formula & symmetry & theory & atomic volume [Å³/atom] \\
\hline
Bi7Ge8BO28 & C2 & ML-r2SCANh & 14.2 \\